Compound, Space group, Theory, Cohesive energy E_c [eV atom⁻¹]
CaFe3B, Fdd2, ML-DFT (r2SCAN), 4.43
tetragonal GaNi6HgGe, I-42m, ML-DFT (r2SCAN), 3.99
trigonal Y4CNP2, P-3m1, ML-DFT (r2SCAN), 5.75
GeRuIrO6, P-1, ML-DFT (r2SCAN), 5.07
tetragonal Mn5Ge2B, I4/mcm, ML-DFT (r2SCAN), 3.95
monoclinic Re2BrCl7, C2, ML-r2SCAN+rVV10, 3.55
monoclinic TiNi2, C2/m, ML-DFT (r2SCAN), 5.04
monoclinic Sr2Mg2P3, C2/m, ML-r2SCAN+rVV10, 3.70
hexagonal Ni4AuC2Bi, P-6m2, ML-DFT (r2SCAN), 4.78
hexagonal Rb6MgO4, P63mc, ML-DFT (r2SCAN), 3.06
cubic CaMgAuAl, F-43m, ML-DFT (r2SCAN), 3.13
cubic Sc4SiTe4Se4, F-43m, ML-DFT (r2SCAN), 4.41